Learned estimates of DFT results for possibly hypothetical materials (not first-principles results):

With ML-r²SCAN+rVV10, we obtain for ZrTe2S4 in R3m a direction-averaged phonon thermal conductivity of the isotopically pure crystal at room temperature from the Boltzmann transport equation with r2SCAN of 2.1 W/(m K).
With ML-r²SCAN+rVV10 with HSE06 band edges, we obtain for magnesium at the indium position (Mg_In) in rhombohedral CdInPS in R3m, no. 160 (remark: further charges may be stable) a (0/-) acceptor level above the valence band of 0.1 eV.